Surrogate-model predictions

## Ge, pair made of a single vacancy and a substitutional Fe impurity
ML-predicted HSE results
remark: shallow levels aren't counted
transition level ε(-/0) measured from the VBM: 0.14 eV

## La2O3 (P-3m1), As migration by the vacancy mechanism, hexagonal, on O's site, paired with a vacancy of O, charge +3
surrogate HSE results
migration barrier: 1.72 eV

## 4H-SiC, pair made of a vanadium-for-C substitution and a Cl-for-C substitution
ML-predicted HSE results
complex binding energy (E_F = E_v + E_g/2, positive if bound): 0.42 eV

## zinc-blende SiGe (F-43m), pair made of H at an interstitial site and a Cu-for-Ge substitution, long-range-ordered alloy
estimated HSE results
complex binding energy ((Cu_{Ge}–H_{i})^× formed from Cu_{Ge}′ + H_{i}^•, positive if bound): 1.17 eV

## gallium nitride (GaN), pair made of Co at an interstitial site and Ga on the N site
ML-predicted HSE results
complex binding energy ((Ga_{N}–Co_{i})^•• formed from Ga_{N}^• + Co_{i}^•, positive if bound): 0.86 eV

## monoclinic ZrO2, pair made of an In-for-Zr substitution and a C-for-O substitution
ML-predicted HSE results
complex binding energy (neutral pair from neutral constituents, positive if bound): 3.12 eV

## rutile GeO2, pair made of a Sb-for-Ge substitution and a Li-for-Ge substitution
ML-HSE results
remark: shallow levels aren't counted
transition level ε(2-/-) measured down from the CBM: 2.28 eV

## indium gallium zinc oxide (InGaZnO4) (P2/m), pair made of an Y-for-Ga substitution and a P-for-In substitution, long-range-ordered alloy
estimated HSE results
complex binding energy ((P_{In}–Y_{Ga})^× formed from P_{In}^× + Y_{Ga}^×, positive if bound): 0.43 eV

## monoclinic HfO2 (P21/c), pair made of a native O interstitial and a Se-for-O substitution
ML-estimated HSE results
complex binding energy ((Se_{O}–O_{i})^•••••• formed from Se_{O}^•••• + O_{i}^••, positive if bound): 1.86 eV

## cadmium telluride (CdTe), Si–vacancy pair moving on the Cd sublattice, -2 charge state
estimated r²SCAN results
migration barrier: 1.75 eV

## BN (F-43m), S on N's site next to Y on B's site
surrogate HSE results
remark: shallow levels aren't counted
transition level ε(-/0) measured from the VBM: 5.71 eV

## bixbyite In2O3 (Ia-3), C on In's site next to interstitial O
estimated HSE results
complex binding energy ((C_{In}–O_{i})′ formed from C_{In}^• + O_{i}′′, positive if bound): 2.11 eV

## β-Si3N4 (P63/m), Hf on Si's site next to Se on N's site
ML-HSE results
remark: shallow levels aren't counted
transition level ε(-/0) measured from the VBM: 4.29 eV

## Si, pair made of C at an interstitial site and a substitutional Ag impurity
ML-predicted HSE results
remark: shallow levels aren't counted
transition level ε(0/+) measured down from the CBM: 0.87 eV

## gallium phosphide (GaP), pair made of F at an interstitial site and a N-for-P substitution
ML-estimated HSE results
complex binding energy ((N_{P}–F_{i})^• formed from N_{P}^× + F_{i}^•, positive if bound): 0.59 eV

## α-Al2O3 (R-3c), Ca on Al's site next to P on Al's site
estimated HSE results
remark: shallow levels aren't counted
transition level ε(2+/3+) measured from the VBM: 0.06 eV

## YF3 (Pnma), Ta migration by the interstitial mechanism, orthorhombic, charge +3
ML-predicted r²SCAN results
migration barrier: 1.98 eV

## aluminum nitride (AlN), pair made of a Nb-for-Al substitution and a Ba-for-Al substitution
ML-HSE results
remark: shallow levels aren't counted
transition level ε(2-/-) measured from the VBM: 5.59 eV

## α-quartz SiO2 (P3221), P on Si's site next to interstitial Na
ML-HSE results
complex binding energy ((P_{Si}–Na_{i})^•• formed from P_{Si}^• + Na_{i}^•, positive if bound): -1.29 eV

## rutile SnO2, pair made of C at an interstitial site and a Ca-for-Sn substitution
surrogate HSE results
complex binding energy ((Ca_{Sn}–C_{i})^•• formed from Ca_{Sn}′′ + C_{i}^••••, positive if bound): 4.5 eV

## gallium arsenide (GaAs), pair made of a Se-for-As substitution and a F-for-As substitution
ML-HSE results
complex binding energy ((F_{As}–Se_{As})^••• formed from F_{As}^•• + Se_{As}^•, positive if bound): -0.37 eV

## β-Ga2O3, pair made of N at an interstitial site and a Li-for-Ga substitution
ML-HSE results
remark: shallow levels aren't counted
transition level ε(-/0) measured down from the CBM: 1.85 eV

## antiferrodistortive SrTiO3, pair made of a Ge-for-Ti substitution and an As-for-Sr substitution
ML-predicted HSE results
remark: shallow levels aren't counted
transition level ε(3-/-) measured from the VBM: 3.38 eV

## zinc oxide (ZnO), As–vacancy pair moving on the O sublattice, -1 charge state
surrogate HSE results
migration barrier: 3.05 eV

## cubic Y2O3 (Ia-3), pair made of a Zr-for-Y substitution and a Fe-for-Y substitution
estimated HSE results
complex binding energy ((Fe_{Y}–Zr_{Y})^••• formed from Fe_{Y}^•• + Zr_{Y}^•, positive if bound): -0.31 eV

## copper oxide (Cu2O) (Pn-3m), Si_{i} migration, cuprite, neutral
surrogate r²SCAN results
migration barrier: 0.74 eV

## CuAu-type InGaAs2, pair made of Ni at an interstitial site and a Na-for-In substitution, long-range-ordered alloy
ML-HSE results
remark: shallow levels aren't counted
transition level ε(-/0) measured from the VBM: 0.62 eV

## hafnium zirconium oxide (HfZrO4) (Pc), pair made of an Y-for-Zr substitution and a Sc-for-Hf substitution, long-range-ordered alloy
surrogate HSE results
complex binding energy (E_F = E_v + E_g/2, positive if bound): -0.14 eV

## C (Fd-3m), pair made of O at an interstitial site and a substitutional N impurity
surrogate HSE results
complex binding energy (p-type limit, E_F = E_v, positive if bound): 1.26 eV

## TaN (P-6m2), Co migration by the vacancy mechanism, WC-type, on N's site, paired with a vacancy of N
estimated r²SCAN results
migration barrier: 4.76 eV

## Pt, O–vacancy pair moving on the Pt sublattice
surrogate r²SCAN results
migration barrier: 0.92 eV

## wurtzite BeO (P63mc), pair made of an O vacancy and an Ag-for-Be substitution
ML-estimated HSE results
complex binding energy (neutral pair from neutral constituents, positive if bound): 4.95 eV